Estimates only: a machine-learned model predicted what each named method would give, and no value below is a calculation or measurement. Some random noise has been added.

The ML-predicted r2SCAN separation energy per unit area (after relaxation, impurity kept on the side that minimizes the energy) for an interface holding an amount of C equivalent to 0.77 ML between Ir(111) and fluorite-type CeO2(111) (remark: not checked against measurements) is about 1.3 J/m².
The pair binding energy that ML-predicted HSE06 assigns to the nearest-neighbour pair of the Al_i defect and the Pt-on-Si substitution in silicon (remark: all defects neutral) is about 2.2 eV.
This section concerns one In atom in place of a host Si atom at the interface of Mo8P5 on Si(111) (remark: an idealized interface), whose segregation energy (dopant energy at the best interface site minus that inside the semiconductor) in ML-predicted r2SCAN is about -1.8 eV.
If you need the work of separation after relaxation for the Ag(111)/Ru-ended caesium chloride-type RuSi(111) interface with 13.7 atoms of C per square nanometre (remark: this method has passed no lab check, and failed one on pairs that react), ML-predicted r2SCAN+rVV10 gives 1.2 J/m2.
Within the ML-predicted HSE06 approximation, the overall cluster binding energy (all species neutral, positive when more stable than the fully separated parts) for a vacancy decorated with two Mg and two C on adjacent substitutional sites in Ge takes the value 2.0 eV.
The pair stabilization energy (energy saved by combining two neutral defects into a neutral complex) for Bi occupying one O site as a nearest neighbour of substitutional Sc on the Ce site in fluorite CeO2, according to ML-predicted HSE06, is 1.7 eV.
Note on the Co_i defect at the interface of SiGe(110) with an overlayer of C49-TiSi2 (remark: an idealized interface): segregation energy (energy change on moving the dopant from inside the semiconductor to its most stable interface site) with ML-predicted r2SCAN is -3.4 eV.
The ML-predicted r2SCAN+rVV10 result for the relaxed separation work of the Sr(001)/TiC(001) (rock salt structure) junction incorporating 4.5e14 atoms/cm² of O (remark: this method has passed no lab check, and failed one on pairs that react) is about 0.5 J/m².
The ML-predicted HSE06 functional places the pair binding energy (energy of the isolated neutral defects minus that of the neutral pair) for the nearest-neighbour pair of the Mn interstitial and substitutional Se on the O site in LaAlO3 at about 0.2 eV.
The interstitial detachment energy (cost of moving the added interstitial far from the cluster, all species neutral) that ML-predicted HSE06 assigns to a monovacancy with two N substituted in its first shell in Si (Fd-3m) after capturing the Zr_i defect is about 3.50 eV.
Checked the ML-predicted r2SCAN relaxed film-substrate work of separation for an interface holding C at 0.82 monolayer coverage between Ir(001) and RuO2(110) (rutile structure) (remark: not checked against measurements) and got 2.5 J/m2.
According to ML-predicted r2SCAN, the interfacial segregation energy for an extra S atom between lattice sites at the interface that Si(110) forms with Ga (α-gallium) (remark: an idealized interface) equals -4.3 eV.
The ML-predicted HSE06 data give the pairwise binding energy for the first-neighbour pair formed by the Cl-on-O substitution and W on the Cu sublattice in Cu2O (Pn-3m) (remark: all defects neutral) as 0.4 eV.
In the case of an interstitial Ni atom and an extra Ru atom between lattice sites in adjacent positions in the hexagonal La2O3 lattice (remark: all defects neutral), the defect-pair binding energy from ML-predicted HSE06 is 0.8 eV.
For the relaxed interfacial work of separation of the interface between Rh(001) and A-type sesquioxide-type La2O3(0001) containing 1/4 ML of O (remark: this method failed a lab check: a work of adhesion's change between two substrates), ML-predicted r2SCAN+rVV10 yields 1.39 J/m².
We report the ML-predicted HSE06 capture energy (drop in energy on adding one neutral interstitial to the neutral cluster) for interstitial W held at the C3V complex in Si (Fd-3m) as 3.6 eV.
Going by ML-predicted r2SCAN, the relaxed adhesion energy (work per area to split the interface, minimized over which surface keeps the impurity) for IrO2(110) (rutile structure) coated with Cu3Au(111), with 5.8 C atoms per square nanometre at the boundary (remark: not checked against measurements) should be about 1.3 J/m2.
